Estimates, from a fitted model

Columns: ML-estimated bulk modulus [GPa]; ML-estimated temperature of fusion [K]; ML-estimated Debye temperature θ_D [K]; ML-estimated rigidity [GPa]; ML-estimated enthalpy of formation [eV/atom]
Dy0.98Nd0.02Fe4Al12, 120 1492 522 79 -0.33
NdMnSbO0.99F0.01, 65 1663 252 34 -1.88
Ba2PbNi2, 37 1063 157 15 -0.29
SrIrGa2, 71 1354 228 33 -0.59
Ge0.92Pd0.08C, 130 1568 528 90 0.27
Li5CoO4, 80 1422 623 50 -1.90
LaCo4Fe, 110 1418 286 39 -0.11
Cd3S3O10, 56 1079 314 24 -1.52
ClN (P21/c), 6.1 177 146 3.5 0.15
NaTlFe4O8 (F-43m), 140 1415 409 47 -1.57
Ca3CBr4Cl6, 16 603 172 7.3 -1.83
Na18Ga3ReO17, 55 1115 393 24 -1.85
ErAlO4, 190 1962 546 100 -3.20
Co5Ge2, 190 1288 385 66 -0.15
SnNb4Se8, 71 1575 244 39 -0.92
MnInNi, 80 1186 279 41 -0.19
Ba0.78Fe0.22Se, 41 1562 198 20 -1.88
Ba0.98Sr0.02Te3, 28 1104 172 18 -1.03
Al4SiC3.92O0.08, 180 2071 835 120 -0.31
Ba2MgF6, 62 1319 337 34 -4.08
LuMn, 67 1477 236 37 -0.09
CsEuNi4As4, 46 1342 196 24 -0.60
CuGeS6, 25 683 263 15 -0.27
N5H4BC3.76O0.24, 10 343 250 5.1 0.05
KCe3ErS8, 59 1666 259 28 -2.15
DySe, 80 2468 217 36 -2.08
Ni3.0096Ir0.0304Al0.88Ta0.08, 180 1559 460 80 -0.40
La2Ga4O9, 140 1908 446 56 -2.78
MnPdP, 110 1257 273 47 -0.55
Cd(SbSe2)2, 32 853 164 13 -0.36
LiZn3CdNi2F13, 90 1184 394 35 -2.55
YP2, 80 1713 408 51 -1.18